Estimated by a model fitted to DFT

{"compound": "ThRh3(100)/HfSe3(001) junction", "method": "estimated r²SCAN+rVV10", "remark": "this method failed a lab check: work of separation", "work of separation [J/m²]": 2.1}
{"compound": "Co2FeAl(111)/Ti2O3(0001) junction", "method": "estimated r²SCAN+rVV10", "work of separation [J/m²]": 2.7}
{"compound": "Ru(10-11)/ZnF2(101) junction", "method": "estimated r²SCAN+rVV10", "remark": "this method failed a lab check: work of separation", "work of separation [J/m²]": 1.2}
{"compound": "I4/mmm Pa(101) on P42/mcm AgTaF6(001)", "method": "estimated r²SCAN+rVV10", "remark": "this method failed a lab check: work of separation", "work of separation [J/m²]": 1.8}
{"compound": "YAg(110)/Li2Se(110) junction", "method": "estimated r²SCAN+rVV10", "remark": "this method failed a lab check: work of separation", "work of separation [J/m²]": 0.9}
{"compound": "Ni3Sn4(100)/Ba2HfS4(001) junction", "method": "estimated r²SCAN+rVV10", "remark": "this method failed a lab check: work of separation", "work of separation [J/m²]": 1.4}
{"compound": "SrPd5(10-10)/Hf(0001) junction", "method": "estimated r²SCAN+rVV10", "work of separation [J/m²]": 5}
{"compound": "Pm-3m NiAl(110) on R3m Sb2TeSe2(0001)", "method": "estimated r²SCAN+rVV10", "remark": "this method failed a lab check: work of separation", "work of separation [J/m²]": 0.7}
{"compound": "BaAg5(0001)/Fe3C(010) junction", "method": "estimated r²SCAN+rVV10", "work of separation [J/m²]": 2.5}
{"compound": "InF3(01-12)/Mg3P2O8(011) junction", "method": "estimated r²SCAN+rVV10", "work of separation [J/m²]": 0.9}
{"compound": "Pbcn W2C(010) on Pm-3m MgAu(111)", "method": "estimated r²SCAN+rVV10", "work of separation [J/m²]": 3}
{"compound": "I4/m Ba2CaWO6(001) on Pbcm CaNb2O4(100)", "method": "estimated r²SCAN+rVV10", "work of separation [J/m²]": 1.5}
{"compound": "hexagonal ZnS(0001)B/ZrSe2(0001) junction", "method": "estimated r²SCAN+rVV10", "work of separation [J/m²]": 0.2}
{"compound": "YCo5(10-10)/Ca2SiO4(010) junction", "method": "estimated r²SCAN+rVV10", "remark": "this method failed a lab check: work of separation", "work of separation [J/m²]": 1.2}
{"compound": "Pnma NiSi(001) on Fm-3m ErSb(100)", "method": "estimated r²SCAN+rVV10", "work of separation [J/m²]": 1.6}
{"compound": "Fd-3m HfMo2(110) on F-43m InSb(110)", "method": "estimated r²SCAN+rVV10", "remark": "this method failed a lab check: work of separation", "work of separation [J/m²]": 2.6}